Estimates, from a fitted model

# ML-estimated forbidden gap [eV]; ML-estimated bulk modulus K [GPa]
Ta3Ba3BrO10 is 3.7, 98
RbInTe2.85Mo0.15O8 is 3.8, 33.6
SrRb2GeS4 (R3c) is 3.6, 24.0
GaInZnTe4 is 1.5, 32.9
AgBiP1.5As0.5Se6 is 1.3, 32.5
KFeSeO (P4/nmm) is 1.2, 33.5
Ho2NdBrO4 is 4.9, 91
BaZnGeO4 (barium zinc germanate) is 4.9, 80
Rb2SrTa2O7 is 3.8, 95
W3Y10O24 is 3.6, 145
LiAg0.5Cu2.5TiSe4 is 1.7, 44.1
Ho0.3Er0.7FeO3 (P63cm) is 1.9, 171
Cu4SeCl0.6I5.4 is 1.7, 24.4
AgAl0.51Ga0.49Te2 is 1.7, 42.7
RbCuAg2S4 is 1.5, 36.8
FeTi3Lu4Se13 is 0.43, 56
Zn0.3Ba0.7Er2NiS5 is 1.3, 71
Cs2AgBiBr3.7I2.3 is 2.2, 21.3
Na1.6Li0.4In2SiS6 is 3.4, 27.4
Cs0.95Rb0.05Ge5TbO12 is 4.8, 86
In2Rb3Br9 is 3.4, 13.0
TlBaPSe4 (Pna21) is 2.2, 22.7
NbNaS2O7 is 3.5, 29.7
Bi1.34Sb0.66Se2S is 0.63, 42.1